A fitted model's guesses for known or invented materials (not simulated directly).

V3Se2S2 (C2/m), (40-1) face / ML-r²SCAN / work function: 5.0 eV
cesium cobalt tin fluoride Cs2Co3Sn5F23 (Pnnm) / ML-r²SCAN+U / m_e*: 4 m_0
PbTa3S6 (P63/mcm), (11-20) surface / ML-r²SCAN / surface energy: 1.0 J/m^2
sodium lithium iridium oxide Na6Li2IrO6 (P2) / ML-HSE / ion-clamped dielectric constant: 3.3
LaMnGaO5 (Pbam), (111) surface / ML-r²SCAN+U / surface energy: 1.3 J/m^2
intermetallic Ca4PdCu (C2/c), (111) face / ML-GGA-PBEsol / work function: 2.8 eV
BaSrGeO4 (I4mm) / ML-r²SCAN / elastic shear modulus: 65 GPa
In7AlP8 (F-43m), P vacancy, in the growth that favours it most / ML-r²SCAN with HSE06 band edges (remark: further charges may be stable) / defect formation energy with E_F halfway between the VBM and CBM: 1.8 eV